Rough figures, taken from calculations and perturbed at random

Crystal  System  Theory  Binding energy (positive if they attract) (Fermi level at the valence band's top) [eV]
4H-CSi  complex of vanadium incorporated on the Si sublattice and an interstitial F atom  approximate hybrid DFT (HSE06)  0.82